ML estimates for real and hypothetical materials:

The (100) surface of MgBeF4 (space group I41/amd) was studied in ML-r²SCAN, where its E_vac − E_VBM equals 9.58 eV.
The (110) surface of La2Ag2O2TeS (space group P4mm) was studied in ML-r²SCAN, where its E_vac − E_VBM equals 4.16 eV.
Within ML-r²SCAN, the (11-1) facet of rubidium lead sulfide (Rb2PbS2) (space group P21/c) is found to have an E_vac − E_VBM of 3.49 eV.
The (100) facet of Al1 Cu1 Se4 Si1 (space group I-4) was studied in ML-r²SCAN, where its E_vac − E_VBM equals 5.73 eV.
Within ML-r²SCAN, the (001) facet of strontium telluride (SrTe3) (space group P-421m) is found to have an E_vac − E_VBM of 5.62 eV.
The (10-1) facet of aluminum vanadium oxide (AlVO4) (space group C2/c) was studied in ML-r²SCAN, where its E_vac − E_VBM equals 7.97 eV.
The (010) surface of Tl2TeSe2 (space group Cc) was studied in ML-r²SCAN, where its E_vac − E_VBM equals 4.68 eV.
Within ML-r²SCAN, the (110) facet of Cu3 Ge2 P6 V3 (space group I-43m) is found to have an E_vac − E_VBM of 4.99 eV.
Within ML-r²SCAN, the (111) facet of cobalt tin selenide (Co4SnSe4) (space group Pa-3) is found to have an E_vac − E_VBM of 5.08 eV.
Within ML-r²SCAN, the (01-11) facet of N2 Se1 Zr2 (space group P-3m1) is found to have an E_vac − E_VBM of 5.15 eV.
Within ML-r²SCAN, the (20-1) surface of Sc4Ga2O9 (space group C2/m) is found to have an E_vac − E_VBM of 6.99 eV.
Within ML-r²SCAN, the (101) facet of Ag1 C2 Li2 O6 (space group P-1) is found to have an E_vac − E_VBM of 6.49 eV.
The (100) facet of Ge1 Hf2 Se6 (space group Ibam) was studied in ML-r2SCAN+rVV10, where its E_vac − E_VBM equals 5.79 eV.
Within ML-r²SCAN, the (001) facet of cesium silver zinc arsenide (Cs5Ag5ZnAs4) (space group P2/m) is found to have an E_vac − E_VBM of 2.15 eV.
The (0001) surface of TlTiPO6 (space group P312) was studied in ML-r2SCAN+U+rVV10, where its E_vac − E_VBM equals 7.48 eV.
The (100) facet of B2 Mg2 O5 (space group C2/m) was studied in ML-r²SCAN, where its E_vac − E_VBM equals 6.52 eV.
Within ML-r²SCAN, the (100) facet of Ge1 O1 Se2 Sr1 (space group P212121) is found to have an E_vac − E_VBM of 5.49 eV.
The (0001) facet of Cs6 F27 K2 Pu1 Se3 (space group P-3) was studied in ML-r²SCAN, where its E_vac − E_VBM equals 5.83 eV.
Within ML-r2SCAN+U, the (110) surface of Na3NbO4 (space group I-43m) is found to have an E_vac − E_VBM of 4.94 eV.
The (111) facet of Ag2 Po1 S4 Si1 (space group Ama2) was studied in ML-r²SCAN, where its E_vac − E_VBM equals 5.39 eV.
Within ML-r2SCAN+rVV10, the (100) facet of Ca2 Cs3 Eu3 K2 P5 Se17 (space group P-1) is found to have an E_vac − E_VBM of 2.91 eV.
The (001) facet of silver cadmium tin telluride (Ag2CdSnTe4) (space group I-42m) was studied in ML-r²SCAN, where its E_vac − E_VBM equals 5.13 eV.
Within ML-r2SCAN+rVV10, the (111) facet of Hg1 S4 Si1 Sr1 (space group Pnn2) is found to have an E_vac − E_VBM of 5.81 eV.
Within ML-r2SCAN+rVV10, the (001) facet of barium indium bismuth fluoride (Ba2InBi2F) (space group P212121) is found to have an E_vac − E_VBM of 3.24 eV.
The (110) surface of In2SiSe (space group I-42d) was studied in ML-r2SCAN+rVV10, where its E_vac − E_VBM equals 5.15 eV.
Within ML-r²SCAN, the (100) facet of rubidium copper vanadium oxide (Rb2CuVO4) (space group Pnma) is found to have an E_vac − E_VBM of 3.48 eV.
Within ML-r2SCAN+rVV10, the (10-11) facet of barium osmium oxide (BaOs2O6) (space group P6322) is found to have an E_vac − E_VBM of 4.84 eV.
The (101) facet of Na3 P1 Se4 (space group P42/nnm) was studied in ML-r²SCAN, where its E_vac − E_VBM equals 4.51 eV.
Within ML-r²SCAN, the (11-22) facet of radium silver arsenide (RaAgAs) (space group P-6m2) is found to have an E_vac − E_VBM of 3.10 eV.
Within ML-r²SCAN, the (010) facet of Fe1 O6 P1 Y2 (space group P21/c) is found to have an E_vac − E_VBM of 4.02 eV.
Within ML-r2SCAN+U, the (011) facet of iron aluminum rhodium oxide (FeAlRh2O6) (space group Pmma) is found to have an E_vac − E_VBM of 5.55 eV.
The (101) facet of Cs3 H2 Sb1 (space group Pnma) was studied in ML-r²SCAN, where its E_vac − E_VBM equals 2.24 eV.